Property summary for O25P4S3U3: ML-estimated formation enthalpy, -2.3 eV/atom.